Learned estimates of DFT results for known or invented materials (not calculations).

Crystal & Space group & Case & Method & Remark & Result \\
\hline
(10$\bar{1}$) C$_{12}$H$_{14}$N$_2$O$_3$ surface & P$\bar{1}$ & from the bulk band edges & ML-r²SCAN & - & ionization potential 5.29 eV \\
single-layer α-In$_2$Se$_3$ (octahedral In down) contacted by PtTe$_2$ & - & - & ML-r2SCAN+rVV10 & - & unrelaxed work of separation 0.35 J/m² \\
orthorhombic Cu$_3$Ge(001)/SiC(110) (F$\bar{4}$3m) interface & - & - & ML-r2SCAN+rVV10 & this method failed a lab check & work of separation 2.27 J/m² \\
(001) La$_4$Cu$_3$MoO$_{12}$ surface & P2$_1$/m & from the bulk band edges & ML-r²SCAN & - & ionization potential 5.40 eV \\